Estimates for ideal, clean interfaces

According to ML-r2SCAN+rVV10, a F-43m BeS(100)/Fm-3m K2PtCl6(100) junction has a work of separation per unit area of 0.5 J/m2.

At the ML-r2SCAN+rVV10 level, Nb-terminated NbB2(0001) with a La(111) overlayer (remark: this method has passed no lab check, and failed one on pairs that react) shows an interface separation energy of 3.1 J/m2.

According to ML-r2SCAN+rVV10, MgB-terminated MgB2(10−14) with a NiAl(110) overlayer (remark: this method has passed no lab check, and failed one on pairs that react) has an interface separation energy of 2.3 J/m2.

According to ML-r2SCAN+rVV10, an I4/m Ta4N5(100)/Im-3m V(100) junction has a work of separation per unit area of 4.8 J/m2.